Surrogate-model predictions

1. cubic ZnTe (111)A on top of rhombohedral Ca2PI (0001): estimated r²SCAN+rVV10 work of separation (WoS) 0.85 J m⁻²
2. Cmcm Pd3S(001) on C2/m AlNbO4(110): estimated r²SCAN+rVV10 (remark: this method failed a lab check: work of separation) work of separation (WoS) 1.12 J m⁻²
3. triclinic In4Sn3O12 (001) on top of tetragonal CuGaS2 (110): estimated r²SCAN+rVV10 work of separation (WoS) 1.11 J m⁻²
4. R-3m Bi3Se4(0001) on P-3m1 PtSe2(0001): estimated r²SCAN+rVV10 work of separation (WoS) 0.28 J m⁻²